Surrogate-model predictions

ML-predicted HSE06 run on α-quartz silicon dioxide, sodium–copper defect pair (Na_{Si}–Cu_{i}) finished: binding energy (positive if they attract) (Na_Si(-3) + Cu_i(+1) → Na_Si–Cu_i(-2)) = 3.42 eV
surrogate HSE06 run on polar orthorhombic hafnium dioxide [Pca2_1], silicon–iron defect pair (Si_{Hf}–Fe_{i}) finished: binding energy (positive if they attract) (Si_Hf(-2) + Fe_i(-2) → Si_Hf–Fe_i(-4)) = 0.74 eV